Crystal & Space group & System & Method & Result \\
\hline
Be3Zr2O7 & P-421m & - & ML-r²SCAN & bulk elastic modulus 207 GPa \\
palladium (Pd) & - & dilute-limit Si incorporation & ML-r²SCAN & solution energy referenced to the solute's elemental chemical potential -1.83 eV \\